Estimates, from a fitted model

Each compound, then its ML-estimated thermal conductivity [W/(m K)]
SiCO3 = 9.3
YbCoZr = 3.25
CaNaF3 = 3.66
BaI3 = 0.60
RbBr0.02Cl0.98O4 = 1.34
Al4Se3 = 2.00
Bi2Zn2Yb = 1.92
LiY0.55Lu0.45F4 = 4.21
Ga5RbS6 = 2.37
Al2AsSe2 = 3.56
Sn2HfYYb = 10.6
Ba0.93Sn0.07S = 1.64
Zn3Si2Te6 = 2.13
VSb3POsPd8 = 4.12
In4Gd2Si6O21 = 3.65
Be0.1Zn0.9Te = 5.3
BeGeAs2 = 37.1
BeSr2P2 (#72) = 2.47
Bi2Rb3I6Br3 = 0.234
Al2Rh4O9 = 12.2
Ge2Mn3Te6 = 1.60
Ag2Se4SiZn = 0.426
Hg2Zr2Gd2O9 = 2.15
Tl2Ba2Se5 = 0.460